Estimates, from a fitted model

Columns: ML-estimated heat of formation [eV/atom]; ML-estimated modulus of elasticity [GPa]
Al<sub>3</sub>CoLa: -0.52, 133
MgZrTa<sub>2</sub>O<sub>7.84</sub>S<sub>0.16</sub>: -3.26, 208
monoclinic WCs<sub>3</sub>N<sub>3</sub> (Cc, no. 9): -0.53, 29.9
Rb<sub>3</sub>N: 0.08, 8.9
Al<sub>4</sub>Fe: -0.24, 171
TiO<sub>4</sub>: -1.90, 67
PbNb<sub>2</sub>: -0.01, 148
Pb<sub>3</sub>WO<sub>6</sub>: -1.62, 51
CoCd<sub>2</sub>: 0.09, 93
Pb<sub>3</sub>Pd: -0.17, 44.6
InTaCl<sub>8</sub>: -1.40, 19.2
KNb3(SO6)2: -2.26, 79
KBBr4: -1.16, 11.5
ReRb<sub>2</sub>Br<sub>6</sub>: -1.23, 18.1
Fe<sub>2</sub>TiGe: -0.46, 320
EuOF (europium oxyfluoride): -3.81, 147
TiCr<sub>2</sub>O<sub>8</sub>: -2.03, 71
Br<sub>3</sub>CuRb: -1.14, 18.9
SnRb<sub>2</sub>Br<sub>4</sub>: -1.50, 16.2
Ce<sub>2</sub>S: -1.50, 82
CoIn<sub>3</sub>S<sub>6</sub>: -0.69, 69
IrS<sub>3</sub>: -0.48, 207
Na<sub>2</sub>GeS<sub>4</sub>: -0.87, 28.1
RbGaO2: -2.14, 85